Surrogate-model predictions

* P-421c Pd4S(110) on Pm-3m YZn(100): surrogate r²SCAN+rVV10 ideal work of separation 4.6 J m-2
* Ga (001) (Cmce) on a Bi2Te2S (0001) (R-3m) substrate: surrogate r²SCAN+rVV10 (remark: this method failed a lab check: work of separation) ideal work of separation 0.5 J m-2
* Ti2AlN (0001) (P6_3/mmc) on a ZnGa2S4 (100) (I-4) substrate: surrogate r²SCAN+rVV10 (remark: this method failed a lab check: work of separation) ideal work of separation 2.7 J m-2
* Cmmm Nb5B6(010) on P6/mmm MgB2(10-11): surrogate r²SCAN+rVV10 ideal work of separation 3.6 J m-2
* MgMoN2 (10-12) (P6_3/mmc) on a BaTiO3 (110) (P4mm) substrate: surrogate r²SCAN+rVV10 ideal work of separation 1.6 J m-2
* Y (0001) in contact with ζ-Fe2N-type Mo2C (111): surrogate r²SCAN+rVV10 (remark: this method has passed no lab check, and failed one on pairs that react) ideal work of separation 3.4 J m-2
* I4/mcm Fe2B(101) on Cmcm TiSi2(001): surrogate r²SCAN+rVV10 ideal work of separation 3.7 J m-2
* BaHCl (001) (P4/nmm) on a MgSe2 (110) (Pa-3) substrate: surrogate r²SCAN+rVV10 ideal work of separation 0.4 J m-2
* P4/mmm MnIr(101) on Pm-3m LaCd(100): surrogate r²SCAN+rVV10 ideal work of separation 3 J m-2
* NbSi2 (10-10) (P6_222) on an Ag2O (110) (Pn-3m) substrate: surrogate r²SCAN+rVV10 (remark: this method failed a lab check: work of separation) ideal work of separation 3.4 J m-2
* TeO3 (0001) (R-3c) on a CdSe (10-10) (P6_3mc) substrate: surrogate r²SCAN+rVV10 ideal work of separation 1.6 J m-2
* MnPt (101) (P4/mmm) on a HgIn (10-14) (R-3m) substrate: surrogate r²SCAN+rVV10 ideal work of separation 2 J m-2
* P-3m1 TiSe2(0001) on F-43m AlP(111)B: surrogate r²SCAN+rVV10 (remark: this method failed a lab check: work of separation) ideal work of separation 0.2 J m-2
* Ba2NF (01-12) (R-3m) on a GdTaO4 (010) (P2/c) substrate: surrogate r²SCAN+rVV10 ideal work of separation 0.4 J m-2
* Pd13Te3 (111) (Fd-3m) on a CaCd2As2 (0001) (P-3m1) substrate: surrogate r²SCAN+rVV10 (remark: this method failed a lab check: work of separation) ideal work of separation 2.1 J m-2
* YZn (100) (Pm-3m) on a Zn (0001) (P6_3/mmc) substrate: surrogate r²SCAN+rVV10 ideal work of separation 2.4 J m-2
* TmIn3 (111) (Pm-3m) on a Sc2O2S (0001) (P6_3/mmc) substrate: surrogate r²SCAN+rVV10 (remark: this method failed a lab check: work of separation) ideal work of separation 0.7 J m-2
* BaNb4O6 (001) (P4/mmm) on a NiAl (110) (Pm-3m) substrate: surrogate r²SCAN+rVV10 ideal work of separation 1.5 J m-2
* NbIr (101) (P4/mmm) on a Sr4As2O (101) (I4/mmm) substrate: surrogate r²SCAN+rVV10 (remark: this method failed a lab check: work of separation) ideal work of separation 1.7 J m-2
* Ta2AlC (0001) (P6_3/mmc) on a SrMg (111) (Pm-3m) substrate: surrogate r²SCAN+rVV10 ideal work of separation 2.8 J m-2
* Co (0001) in contact with B-terminated aluminium diboride-type ScB2 (0001): surrogate r²SCAN+rVV10 (remark: this method has passed no lab check, and failed one on pairs that react) ideal work of separation 5.4 J m-2
* WC (10-11) (P-6m2) on a GaGeTe (0001) (R-3m) substrate: surrogate r²SCAN+rVV10 (remark: this method failed a lab check: work of separation) ideal work of separation 1.1 J m-2
* Cs2P3 (001) (Fmmm) on a Si2CN4 (100) (Aea2) substrate: surrogate r²SCAN+rVV10 ideal work of separation 0.3 J m-2
* YZn (100) (Pm-3m) on a C (0001) (P6_3/mmc) substrate: surrogate r²SCAN+rVV10 ideal work of separation 1.2 J m-2